# Machine-learning estimates for known or invented materials

When InSe monolayer in contact with W (110) is calculated with ML-r2SCAN+rVV10, the rigid work of separation is 4.24 J/m².

When monolayer MoSe2 on TaN(110) is calculated with ML-r2SCAN+rVV10, the rigid work of separation is 1.43 J/m².

We ran ML-r2SCAN+rVV10 on BiOBr monolayer in contact with PtTe2 and found that its rigid work of separation is 0.22 J/m².

We ran ML-r2SCAN+rVV10 on monolayer BiOCl on VTe2 and found that its rigid work of separation is 0.22 J/m².

We ran ML-r2SCAN+rVV10 on BiOCl monolayer in contact with Nb (110) and found that its rigid work of separation is 1.04 J/m².

When GeS monolayer in contact with Ru (11-20) is calculated with ML-r2SCAN+rVV10, the rigid work of separation is 4.92 J/m².

When PtTe2 monolayer in contact with IrTe2 is calculated with ML-r2SCAN+rVV10, the rigid work of separation is 0.53 J/m².

We ran ML-r2SCAN+rVV10 on GeS monolayer in contact with Sb (01-12) and found that its rigid work of separation is 0.40 J/m².

When GaS monolayer in contact with NiSi2 (111) is calculated with ML-r2SCAN+rVV10, the rigid work of separation is 0.30 J/m².

We ran ML-r2SCAN+rVV10 on monolayer WSSe (S side down) on Sb(0001) and found that its rigid work of separation is 0.25 J/m².

When MoSSe monolayer (Se side down) in contact with ZrC (100) is calculated with ML-r2SCAN+rVV10, the rigid work of separation is 0.54 J/m².

We ran ML-r2SCAN+rVV10 on SnSe monolayer in contact with Sn (101) and found that its rigid work of separation is 0.54 J/m².